These calculated values have been blurred a little, so none is exact

| crystal | space group | system | theory | remark | result |
|---|---|---|---|---|---|
| C | Fd-3m | Al migration by the vacancy mechanism, diamond-cubic, on C's site, paired with a vacancy of C, charge -2, unpaired electrons: 1 | approximate DFT-r2SCAN | The r2SCAN search in the smaller supercell gave a path whose top lies 0.2 eV above this path's highest saddle in that same cell | three-dimensional migration energy 7.58 eV |
| fcc Pt | - | interstitial boron (B_i) diffusion | approximate DFT-r2SCAN | - | three-dimensional migration energy 1.02 eV |
| GaP | F-43m | Cu migration by the interstitial mechanism, zinc-blende, charge +1 | approximate DFT-r2SCAN | - | three-dimensional migration energy 0.77 eV |
| rutile SnO2 | - | interstitial indium (In_i) diffusion, charge state +3 | approximate DFT-r2SCAN | - | migration barrier E_m in the [0 0 1] direction 0.03 eV |
| rhombohedral LiTaO3 | - | interstitial copper (Cu_i) diffusion, charge state +2, unpaired electrons: 1 | approximate DFT-r2SCAN | - | migration energy in the (0 0 1) plane 1.19 eV |
| fcc Ni | - | diffusion of nickel-site niobium via nickel vacancies | approximate DFT-r2SCAN | - | three-dimensional migration energy 0.79 eV |
| bixbyite Y2O3 | - | interstitial magnesium (Mg_i) diffusion, charge state +2 | approximate DFT-r2SCAN | - | three-dimensional migration energy 1.05 eV |
| WC-type TaN | - | diffusion of nitrogen-site phosphorus via nitrogen vacancies | approximate DFT-r2SCAN | - | migration energy in the (0 0 1) plane 4.79 eV |
| 3C-SiC | - | interstitial phosphorus (P_i) diffusion, charge state +1, unpaired electrons: 2 | approximate DFT-r2SCAN | If the spin changes on the way, to 0 unpaired electrons, the barrier in HSE06 could be as low as 2.20 eV | three-dimensional migration energy 2.34 eV |
| zinc-blende CdTe | - | diffusion of cadmium-site zinc via cadmium vacancies, charge state -2 | approximate DFT-r2SCAN | - | three-dimensional migration energy 1.16 eV |
| ordered ferroelectric HfZrO4 | - | interstitial indium (In_i) diffusion, charge state +3 | approximate DFT-r2SCAN | r2SCAN's barrier changed by +0.40 eV from the smaller supercell to the larger, so it may not be converged in the cell's size | migration barrier E_m in the [1 0 0] direction 2.53 eV |
| corundum Al2O3 | - | interstitial tin (Sn_i) diffusion, charge state 0 | approximate DFT-r2SCAN | In r2SCAN a form with the displaced host atom further from the guest, or the host further rearranged, lies up to 0.4 eV below the lowest compact form | three-dimensional migration energy 2.16 eV |
| rutile TiO2 | - | interstitial chlorine (Cl_i) diffusion, charge state +1 | approximate DFT-r2SCAN | - | migration barrier E_m in the [0 0 1] direction 0.96 eV |
| zinc-blende BAs | - | interstitial lithium (Li_i) diffusion, charge state +1 | approximate DFT-r2SCAN | - | three-dimensional migration energy 1.06 eV |
| bcc Mo | - | diffusion of molybdenum-site zirconium via molybdenum vacancies | approximate DFT-r2SCAN | - | three-dimensional migration energy 1.68 eV |
| wurtzite GaN | - | diffusion of gallium-site beryllium via gallium vacancies, charge state -4 | approximate DFT-r2SCAN | The guest and the vacancy have formal charges of one sign, so they may repel, and be kept together only by the definition | migration energy in the (0 0 1) plane 2.24 eV |